## monoclinic BiCeTl2Te4 (P2/m, no. 10)
ML-r2SCAN+rVV10 results
electron effective mass: 0.252 m_e

## tetragonal TcRb2Cl5F (I4mm, no. 107)
ML-r2SCAN+rVV10 results
electron effective mass: 11.8 m_e

## CsCdCl3 (Pnma)
ML-r2SCAN+rVV10 results
electron effective mass: 0.46 m_e

## orthorhombic InPaLiCs2Br9 (Immm, no. 71)
ML-r2SCAN+rVV10 results
electron effective mass: 19.7 m_e